A machine-learned model estimated all of the following values to approximate the stated functional; they are not calculations or measurements. Some random noise has been added.

Turning to the Pt(001)/lithium niobate-type LiNbO3(11-20) boundary decorated with an amount of Cl equivalent to 0.45 ML (remark: not checked against measurements), the ML-predicted r2SCAN work of separation amounts to 0.1 J/m².
The ML-predicted r2SCAN prediction for the dopant segregation energy (positive if the dopant prefers the semiconductor interior to every interface site) of the Al interstitial at the ZrMo2/Ge(111) interface (remark: an idealized interface) is -2.7 eV.
[ML-predicted HSE06] The pair dissociation energy (energy needed to split the neutral pair into isolated neutral defects) for the 1NN complex of the C_Si substitutional defect with the Au_Ge substitutional defect in SiGe, ordered as zinc blende (the real alloy is random) is 0.3 eV.
If ML-predicted HSE06 is used for O substituting for N adjacent to vanadium occupying one B site in bulk hexagonal BN, the resulting pair binding strength (energy by which the neutral pair lies below its separate neutral constituents) is 2.7 eV.
